## As1 F1 La1 P1 Si1 in Pca2₁
ML-HSE06 results
predicted energy band gap: 1.0 eV

## monolayer SnO on a Mg(0001) electrode
ML-r2SCAN+rVV10 with HSE06 band edges results
remark: this method failed a lab check
φBn: 1.5 eV

## ZnₓCd₁₋ₓTe (x = 0.125)/Hg₀.₃₇₅Cd₀.₆₂₅Se₀.₅₆₂₅Te₀.₄₃₇₅ interface, pseudomorphic on CdTe(001)
ML-HSE06+SOC results
remark: this method failed a lab check
conduction band offset ΔEc (positive if lower in Zn₀.₁₂₅Cd₀.₈₇₅Te): -0.9 eV

## (0001)-oriented Ag1 Ca1 O6 Sb1 Sn1 surface in R3̄
ML-r2SCAN results
E_surf: 0.4 J/m²

## Al1 Mg1 N3 Sr2 in P3
ML-r2SCAN results
mh: 2.3 m_0

## I1 O12 Y6 in R3̄
ML-r2SCAN results
plasma frequency: 0.8 eV

## Mo5 Re1 S2 Se6 in C2/m, at 300 K
ML-r2SCAN results
phonon thermal conductivity of the isotopically pure crystal: 8 W/(m K)

## HgₓMg₁₋ₓTe (x = 0.5)/Hg₀.₃₇₅Cd₀.₆₂₅Se₀.₅₆₂₅Te₀.₄₃₇₅ interface, pseudomorphic on MgSe₀.₁₂₅Te₀.₈₇₅(110)
ML-HSE06+SOC results
remark: this method failed a lab check
valence band offset ΔEv (positive if lower in Hg₀.₃₇₅Cd₀.₆₂₅Se₀.₅₆₂₅Te₀.₄₃₇₅): 0.1 eV

## Au1 Rh1 S5 Sc1 Y1 in P1̄
ML-r2SCAN results
bulk modulus K: 72 GPa

## Ag1 In1 Se3 Zn1 in Cm, arsenic on the selenium site, in the growth that favours it most
ML-r2SCAN+rVV10 with HSE06 band edges results
remark: further charges may be stable
E_form (EF at midgap): 0.8 eV

## Ag4 Ir1 Mo1 Sc6 in P4/mmm
ML-r2SCAN results
shear elastic modulus: 36 GPa

## RaS in P63/mmc
ML-r2SCAN+rVV10 results
bulk modulus K: 42 GPa

## melt-quenched amorphous gallium-selenium-sulfur (8 at.% Ga, 58 at.% Se and 34 at.% S)
ML-r2SCAN+rVV10 results
remark: a learned potential made the glass
energy of formation: 0.0 eV per atom

## ordered Ga₀.₇₅Al₀.₂₅P in P4̄3m, germanium on the phosphorus site
ML-r2SCAN with HSE06 band edges results
remark: further charges may be stable
(-1/0) level relative to the valence band maximum: 0.5 eV

## film of Ti(0001) on Sc₂Si₂O₇(110)
ML-r2SCAN+rVV10 with HSE06 band edges results
φBn: 1.4 eV

## (110)-oriented Mg1 Mn3 surface in I4̄
ML-r2SCAN results
WF: 3.7 eV